* AgRh3Zr4 (Pmmm): ML-r²SCAN plasma frequency ωp 5.04 eV